Surrogate-model predictions

With ML-r2SCAN+rVV10, we obtain for Ga₂Te₅(101) on a K₂MgH₄(001) substrate a work of separation of 0.32 J m-2. Calculations on NdNbO₄(22-1) on a MgTi₂O₅(001) substrate with ML-r2SCAN+rVV10 yield a work of separation of 1.43 J m-2. Calculations on Ag(110) on a HfSi(001) substrate with ML-r2SCAN+rVV10 yield a work of separation of 2.29 J m-2. With ML-r2SCAN+rVV10, we obtain for PrH₂(111) on a Gd₂BiO₂(101) substrate a work of separation of 1.43 J m-2. With ML-r2SCAN+rVV10, we obtain for SrNb₄O₆(001) on a Ti₃Al(0001) substrate a work of separation of 2.14 J m-2. Calculations on Pca21 HfO2(100) on Fm-3m LiI(110) with ML-r2SCAN+rVV10 yield a work of separation of 0.7 J m-2. With ML-r2SCAN+rVV10, we obtain for Pb(111) on a TlBiS₂(0001) substrate (remark: this method failed a lab check: work of separation) a work of separation of 0.36 J m-2. Calculations on PrHg(110) on a Na₂Se(110) substrate with ML-r2SCAN+rVV10 (remark: this method failed a lab check: work of separation) yield a work of separation of 0.79 J m-2. With ML-r2SCAN+rVV10, we obtain for I4/mmm NbGa3(101) on I4/mcm W5Si3(100) a work of separation of 2.8 J m-2. Calculations on NbC(100) on a PtSb(10-11) substrate with ML-r2SCAN+rVV10 yield a work of separation of 1.99 J m-2. With ML-r2SCAN+rVV10, we obtain for SrNbO₃(100) on a MnGa(001) substrate a work of separation of 2.37 J m-2. With ML-r2SCAN+rVV10, we obtain for Si(100) on an InGaN₂(010) [wurtzite (10-10)] substrate a work of separation of 2.15 J m-2. With ML-r2SCAN+rVV10, we obtain for PdCoO₂(01-12) on a PtAs₂(110) substrate (remark: this method failed a lab check: work of separation) a work of separation of 1.58 J m-2. With ML-r2SCAN+rVV10, we obtain for P42/mnm IrO2(100) on P-4m2 InGaSb2(100) [zincblende (110)] (remark: this method failed a lab check: work of separation) a work of separation of 2.09 J m-2. Calculations on YSe(100) on a ZrGe(001) substrate with ML-r2SCAN+rVV10 yield a work of separation of 1.57 J m-2. With ML-r2SCAN+rVV10, we obtain for ZrTe₃(001) on a TbHg(100) substrate a work of separation of 2.2 J m-2.